Properties predicted by machine learning for real and hypothetical materials

With ML-r²SCAN with HSE06's shift, we obtain for amorphous Al61Zr15La16Ba8 oxide (remark: a learned potential made the glass; this method failed a lab check) a predicted optical gap E_opt from Tauc extrapolation of 5.70 eV.